ML-r²SCAN predicts that the (110) surface of LiHgInF6 [P42nm] (from the bulk band edges) has an ionization potential (IP) of 8.8 eV.
ML-r²SCAN+rVV10 predicts that amorphous germanium-arsenic-selenium (15 at.% Ge, 55 at.% As and 30 at.% Se) (remark: a learned potential made the glass) has a formation energy per atom (E_form) of 0.0 eV atom⁻¹.
ML-r²SCAN gives the monoclinic AuZnGaTe₃ (112) surface [Cm] a surface energy of 0.3 J/m2.
ML-r²SCAN+rVV10 predicts that the tetragonal ordered Ba₀.₆Sr₀.₄SF (210) surface [I4/mmm] (from the bulk band edges) has an ionization potential (IP) of 4.0 eV.
an ML model of the study of a defect (r²SCAN+rVV10, against HSE06's band edges) gives interstitial hydrogen in monoclinic AgZnAlTe₃ [Cm] (remark: further charges may be stable) a ΔEf of the defect at midgap under optimal growth conditions for its formation of 1.4 eV.
ML-r²SCAN+rVV10 predicts that orthorhombic LaCeTi₂Se₂Br₆ [Fdd2] has an enthalpy of formation of -1.8 eV atom⁻¹.
ML-r²SCAN gives orthorhombic Zr₈HfTa₃Ni₃₂Al₁₄ [Cmm2] an enthalpy of formation of -0.6 eV atom⁻¹.
ML-r²SCAN predicts that hexagonal BaHf₂N₃ [P6₃/mmc] has an enthalpy of formation of -1.6 eV atom⁻¹.
ML-r²SCAN+rVV10 with HSE06 band edges predicts that tetragonal MnAl(001) on top of tetragonal Sr₄P₂O(001) (remark: this method failed a lab check) has a Schottky barrier height for electrons of 0.2 eV.
ML-r²SCAN+rVV10 with HSE06 band edges gives tetragonal TaRu(101) on top of cubic AgCl(100) (remark: this method failed a lab check) a Schottky barrier height for electrons of 0.5 eV.
ML-r²SCAN, quasi-harmonic to first order predicts that orthorhombic Sr₃Ga₅ [Cmcm] has a r²SCAN orientation-averaged coefficient of linear thermal expansion at room temperature of 18 ppm/K.
ML-r²SCAN gives V2Cu13PtO14 [Pa-3] an ε∞ of 9.
ML-r²SCAN+D3 predicts that amorphous germanium-arsenic-tellurium-sulfur (14 at.% Ge, 57 at.% As, 16 at.% Te and 13 at.% S) (remark: a learned potential made the glass) has a predicted bandgap without tail states of 1.2 eV.
ML-r²SCAN predicts that PdGe on GaN(000-1) has an interface energy of 1.6 J/m2.
ML-r²SCAN gives the (100) surface of RbBSe2 [Immm] a surface energy of 0.1 J/m2.
ML-r²SCAN+U gives the hexagonal MgMnO₃ (101̄1) surface [P6₃mc] an ionization potential (IP) of 6.0 eV.